Machine-learning estimates, not calculations

R-3c Ti2O3(0001) on I-42m Cu2CdGeTe4(110) by ML-r2SCAN+rVV10 (remark: this method failed a lab check: work of separation) => work of separation 1.2 J/m2
TiAl(101) deposited on Pd2Si(0001) by ML-r2SCAN+rVV10 (remark: this method has passed no lab check, and failed one on pairs that react) => work of separation 3.3 J/m2
Zr3AlN(021) (Cmcm) covered by Cs(110) (Im-3m) by ML-r2SCAN+rVV10 => work of separation 0.8 J/m2
ZrTe2(0001) (P-3m1) covered by Hf2Ge(112) (I4/mcm) by ML-r2SCAN+rVV10 => work of separation 1.5 J/m2
ScPtSb(110) (F-43m) covered by BiFeO3(11-20) (R3c) by ML-r2SCAN+rVV10 => work of separation 1.9 J/m2
TmTl(110) (Pm-3m) covered by Ti3Ge(101) (I-4) by ML-r2SCAN+rVV10 => work of separation 2.5 J/m2
P-3m1 CaO2H2(0001) on Fddd Ag2SeO4(001) by ML-r2SCAN+rVV10 => work of separation 0.4 J/m2
CoSn(0001) (P6/mmm) covered by TaC(100) (Fm-3m) by ML-r2SCAN+rVV10 => work of separation 3 J/m2
Ti2GaN(0001) (P6_3/mmc) covered by IrSi(010) (Pnma) by ML-r2SCAN+rVV10 => work of separation 5 J/m2
V5Si3(101) (I4/mcm) covered by Nb3Si2(110) (P4/mbm) by ML-r2SCAN+rVV10 => work of separation 4.9 J/m2
TiB(001) (Pnma) covered by TiGe2(010) (Fddd) by ML-r2SCAN+rVV10 => work of separation 3.1 J/m2
Al3Sc(111) deposited on RuO2(110) by ML-r2SCAN+rVV10 (remark: this method has passed no lab check, and failed one on pairs that react) => work of separation 4.2 J/m2
Zr(0001) deposited on diamond-type C(110) by ML-r2SCAN+rVV10 (remark: this method failed its lab check) => work of separation 5.7 J/m2
Ru(10-10) (P6_3/mmc) covered by HfIr3(100) (Pm-3m) by ML-r2SCAN+rVV10 => work of separation 6 J/m2
SrZn2As2(10-11) (P-3m1) covered by TaIr3(100) (Pm-3m) by ML-r2SCAN+rVV10 (remark: this method failed a lab check: work of separation) => work of separation 2.4 J/m2
SrSnO3(010) (Pnma) covered by MgAl2O4(100) (Fd-3m) by ML-r2SCAN+rVV10 => work of separation 2.5 J/m2
YPO4(100) (I4_1/amd) covered by Ni3N(10-11) (P6_322) by ML-r2SCAN+rVV10 (remark: this method failed a lab check: work of separation) => work of separation 1.1 J/m2
CdS(0001)B (P6_3mc) covered by TiSi2(010) (Fddd) by ML-r2SCAN+rVV10 (remark: this method failed a lab check: work of separation) => work of separation 1.1 J/m2
BaMoO4(001) (I4_1/a) covered by CdS(110) (F-43m) by ML-r2SCAN+rVV10 => work of separation 0.6 J/m2
SrSnO3(010) (Pnma) covered by TiO2(100) (P4_2/mnm) by ML-r2SCAN+rVV10 => work of separation 0.7 J/m2
MgI2(0001) (P-3m1) covered by AlPO4(0001) (P3_121) by ML-r2SCAN+rVV10 => work of separation 0.3 J/m2
CoF2(100) (P4_2/mnm) covered by Cu2GeSe3(010) (Cc) by ML-r2SCAN+rVV10 => work of separation 0.4 J/m2
Fm-3m KH(110) on I-42d CuInSe2(110) by ML-r2SCAN+rVV10 => work of separation 1.1 J/m2
LaScO3(001) (Pnma) covered by MoP(10-10) (P-6m2) by ML-r2SCAN+rVV10 (remark: this method failed a lab check: work of separation) => work of separation 1.4 J/m2
Fd-3m MgCu2(100) on Pcca BiGaO3(100) by ML-r2SCAN+rVV10 (remark: this method failed a lab check: work of separation) => work of separation 1.8 J/m2
KBr(110) (Fm-3m) covered by NbGa3(101) (I4/mmm) by ML-r2SCAN+rVV10 (remark: this method failed a lab check: work of separation) => work of separation 0.5 J/m2
I4/mmm VNi3(101) on Fd-3m LiGa(110) by ML-r2SCAN+rVV10 => work of separation 3.3 J/m2
I-42m Cu2CdSnS4(001) on F-43m GaP(100) by ML-r2SCAN+rVV10 => work of separation 1.2 J/m2
Fm-3m ErAs(100) on P4/nmm ZrS(001) by ML-r2SCAN+rVV10 => work of separation 0.8 J/m2
TmMg(100) (Pm-3m) covered by Hf2Te(001) (C2/m) by ML-r2SCAN+rVV10 => work of separation 1.9 J/m2
Pm-3m LaMg(100) on C2/c Cu6Sn5(110) by ML-r2SCAN+rVV10 => work of separation 2.4 J/m2
Ag2O(100) (Pn-3m) covered by RuIn3(001) (P4_2/mnm) by ML-r2SCAN+rVV10 => work of separation 2.7 J/m2